Estimated by a model fitted to DFT

Task: estimate the estimated r2SCAN+rVV10 result for Co<sub>2</sub>FeAl(111) (Fm-3m)/Nb(100) (Im-3m).
Answer: ideal work of separation (W<sub>sep</sub>) 5 J m-2

Q: What does estimated r2SCAN+rVV10 give for V(111) (Im-3m)/Ti<sub>6</sub>O(0001) (P-31c)?
A: The ideal work of separation (W<sub>sep</sub>) is 4.4 J m-2.

Task: estimate the estimated r2SCAN+rVV10 result for NaScO<sub>2</sub>(0001) (R-3m)/SrWO<sub>4</sub>(101) (I4<sub>1</sub>/a).
Answer: ideal work of separation (W<sub>sep</sub>) 1.1 J m-2

Q: What does estimated r2SCAN+rVV10 give for Mo<sub>2</sub>B(211) (I4/mcm)/Ni<sub>3</sub>Se<sub>2</sub>(10-11) (R32)?
A: The ideal work of separation (W<sub>sep</sub>) is 3 J m-2.

Task: estimate the estimated r2SCAN+rVV10 result for Cu(001) on TiAl-ended Ti3AlN(001) (antiperovskite structure) (remark: this method has passed no lab check, and failed one on pairs that react).
Answer: separation work 3.1 J m-2

Task: estimate the estimated r2SCAN+rVV10 result for MoO<sub>3</sub>(100) (Pnma)/ZnSiAs<sub>2</sub>(110) (I-42d).
Answer: ideal work of separation (W<sub>sep</sub>) 0.7 J m-2

Task: estimate the estimated r2SCAN+rVV10 result for CaHI(001) (P4/nmm)/SrN<sub>6</sub>(011) (Fddd).
Answer: ideal work of separation (W<sub>sep</sub>) 0.2 J m-2

Q: What does estimated r2SCAN+rVV10 give for I4/mmm Pt2Si(112) on P6/mmm YSi2(10-11)?
A: The ideal work of separation (W<sub>sep</sub>) is 2.7 J m-2.

Q: What does estimated r2SCAN+rVV10 give for Bi<sub>3</sub>Se<sub>4</sub>(0001) (R-3m)/BaNbO<sub>3</sub>(111) (Pm-3m)?
A: The ideal work of separation (W<sub>sep</sub>) is 2 J m-2.

Q: What does estimated r2SCAN+rVV10 give for I41/amd ScVO4(100) on P213 RuSi(110)?
A: The ideal work of separation (W<sub>sep</sub>) is 0.8 J m-2.

Task: estimate the estimated r2SCAN+rVV10 result for P63/mmc Dy(0001) on Fm-3m KBr(110) (remark: this method failed a lab check: work of separation).
Answer: ideal work of separation (W<sub>sep</sub>) 0.5 J m-2

Task: estimate the estimated r2SCAN+rVV10 result for GdGaO<sub>3</sub>(100) (Pnma)/LaAlO<sub>3</sub>(10-14) (R-3c).
Answer: ideal work of separation (W<sub>sep</sub>) 3.3 J m-2

Q: What does estimated r2SCAN+rVV10 give for P-43m Cu3NbSe4(100) on P-4m2 Ga2AsP(001) [zincblende (100)]?
A: The ideal work of separation (W<sub>sep</sub>) is 0.9 J m-2.

Task: estimate the estimated r2SCAN+rVV10 result for I4/mmm Pt2Si(100) on R-3c NaNO3(11-20) (remark: this method failed a lab check: work of separation).
Answer: ideal work of separation (W<sub>sep</sub>) 0.5 J m-2

Task: estimate the estimated r2SCAN+rVV10 result for I4/mcm Mo5Ge3(110) on P6222 NbGe2(0001).
Answer: ideal work of separation (W<sub>sep</sub>) 3.6 J m-2

Task: estimate the estimated r2SCAN+rVV10 result for P4/mmm CoPt(001) on R-3c Ti2O3(0001).
Answer: ideal work of separation (W<sub>sep</sub>) 2.6 J m-2